Surrogate-model predictions

C2/m TiO(20-1) on Fm-3m NdSe(100) was studied in ML-estimated r2SCAN+rVV10, where its interfacial work of separation equals 1.59 J/m². a cubic potassium bromide (100)/rhombohedral MgAl2Se4(0001) stack was studied in ML-estimated r2SCAN+rVV10, where its interfacial work of separation equals 0.19 J/m². Within ML-estimated r2SCAN+rVV10, a tetragonal Nb3B2(100)/tetragonal tin dioxide (110) stack (remark: this method failed a lab check: work of separation) is found to have an interfacial work of separation of 3.2 J/m². Within ML-estimated r2SCAN+rVV10, I4/mmm Y2BiO2(001) on Im-3m K(110) is found to have an interfacial work of separation of 1.14 J/m². Within ML-estimated r2SCAN+rVV10, R-3m YOF(0001) on P-3m1 AgScSe2(10-10) is found to have an interfacial work of separation of 0.8 J/m². a cubic cesium(100)/hexagonal AuSn(10-10) stack was studied in ML-estimated r2SCAN+rVV10, where its interfacial work of separation equals 1.06 J/m². Within ML-estimated r2SCAN+rVV10, a cubic SmRh(110)/orthorhombic V2B3(010) stack is found to have an interfacial work of separation of 3.72 J/m². Within ML-estimated r2SCAN+rVV10, I4/mcm Cr5B3(101) on Im-3m V(110) is found to have an interfacial work of separation of 5.92 J/m². a hexagonal titanium(0001)/tetragonal copper gallium diselenide (110) stack was studied in ML-estimated r2SCAN+rVV10 (remark: this method failed a lab check: work of separation), where its interfacial work of separation equals 2.8 J/m². Within ML-estimated r2SCAN+rVV10, an orthorhombic Cu3Al(001)/cubic rhodium(110) stack is found to have an interfacial work of separation of 3.99 J/m². a cubic ZrMo2(110)/rhombohedral gallium oxide (01-12) stack was studied in ML-estimated r2SCAN+rVV10 (remark: this method failed a lab check: work of separation), where its interfacial work of separation equals 3.01 J/m². I41/amd HfSiO4(100) on F-43m CdSe(110) was studied in ML-estimated r2SCAN+rVV10, where its interfacial work of separation equals 0.82 J/m².